Surrogate-model predictions

According to ML-estimated r2SCAN+rVV10, Fm-3m Pb(100) on I4/mcm Nb5Ge3(211) has an interface separation energy of 1.91 J/m².